Approximate values from a learned model for real and hypothetical materials:

| crystal | symmetry | method | estimated energy band gap [eV] |
|---|---|---|---|
| NaAg2Sn2 | P4/mbm | ML-r2SCAN meta-GGA | 0.0 |
| MgScAlS4 | Imma | ML-r2SCAN meta-GGA | 1.4 |
| Ni7Ir4S | I4/mmm | ML-r2SCAN meta-GGA | 0.0 |
| Rb4PaU3S12 | Im-3m | ML-r2SCAN+rVV10 | 0.9 |